Estimated by a model fitted to DFT

nickel carbide (01-12) [R-3c] deposited on calcium oxide (100) [Fm-3m] by ML-estimated r²SCAN+rVV10 (remark: this method failed a lab check: work of separation) → separation work 1.47 J m-2
Pnma Ir2Si(001) on P3121 IrGe4(0001) by ML-estimated r²SCAN+rVV10 → separation work 3.3 J m-2
CaAg(111) [Cmcm] deposited on nickel monoboride (010) [Cmcm] by ML-estimated r²SCAN+rVV10 → separation work 2.3 J m-2
I41/amd WB(001) on I41md TaAs(103) by ML-estimated r²SCAN+rVV10 → separation work 2.26 J m-2